Estimates, from a fitted model

For each compound: ML-estimated Young's modulus [gigapascals]; ML-estimated formation enthalpy [eV/atom]
Hf-Fe-Al compound HfFe0.35Al1.65, 200, -0.47
GaBMo, 325, -0.36
Lu-Sn compound Lu5Sn3, 116, -0.75
Co0.05Ni0.95, 224, -0.01
FeSb (iron antimonide), 144, -0.08
Ba0.92Pd4Sb9.5Sn2.5, 86, -0.43
Se7Si2, 19.4, -0.37
ZrMn6Au6, 133, -0.25